Estimated by a model fitted to DFT

P6/mmm AlB2(10-11) on P63/mmc WB2(0001)
functional: estimated r²SCAN+rVV10
interface separation energy: 5.3 J m-2

antiperovskite Ti3AlC(100)/cubic GaAs(100)
functional: estimated r²SCAN+rVV10
remark: this method failed a lab check: work of separation
interface separation energy: 3 J m-2

cubic VN(100)/hexagonal LiPd(0001)
functional: estimated r²SCAN+rVV10
interface separation energy: 1.8 J m-2

monoclinic NbTe2(20-1)/tetragonal NbAs(001)
functional: estimated r²SCAN+rVV10
interface separation energy: 2.1 J m-2

Fd-3m Bi2Ir2O7(100) on P213 FeSi(110)
functional: estimated r²SCAN+rVV10
remark: this method failed a lab check: work of separation
interface separation energy: 2.4 J m-2

Pnma Ru4Si3(001) on I4/mmm NbGa3(112)
functional: estimated r²SCAN+rVV10
interface separation energy: 3.3 J m-2

cubic Cs2TeBr6(111)/trigonal AgScSe2(10-10)
functional: estimated r²SCAN+rVV10
interface separation energy: 0.3 J m-2

D03 Fe3Si(100)/cubic Si(110)
functional: estimated r²SCAN+rVV10
remark: this method failed a lab check: work of separation
interface separation energy: 3.8 J m-2

hexagonal MoSe2(0001)/trigonal SrMg2As2(0001)
functional: estimated r²SCAN+rVV10
interface separation energy: 0.4 J m-2

tetragonal ThOTe(001)/spinel Co3O4(100)
functional: estimated r²SCAN+rVV10
interface separation energy: 1.8 J m-2

P4/mmm FePt(101) on Pm-3m PaIr3(110)
functional: estimated r²SCAN+rVV10
interface separation energy: 3.9 J m-2

orthorhombic ZnSb(100)/cubic NaCl(110)
functional: estimated r²SCAN+rVV10
interface separation energy: 0.2 J m-2